Surrogate-model predictions

[ML-estimated HSE06] MgO in Fm-3m, single N atom replacing O with Sb occupying one Mg site as its nearest neighbour: binding energy associated with N_O(-1) + Sb_Mg(+3) → N_O–Sb_Mg(+2) = 2.92 eV
[surrogate HSE06] zinc-blende GaP, La on the Ga site paired with Zn on the Ga site: Fermi-level-dependent binding energy at the conduction band's bottom = 0.06 eV
[surrogate HSE06] 3C-SiC in F-43m, complex formed by a Li interstitial defect and a vanadium-for-Si substitution: binding energy (positive if they attract) (between neutral defects) = 1.26 eV
[surrogate HSE06] α-Al2O3, C_O substitutional defect as a nearest neighbour of the Sn-on-Al substitution: complex binding energy, C_O(-2) + Sn_Al(+1) → C_O–Sn_Al(-1) = 2.7 eV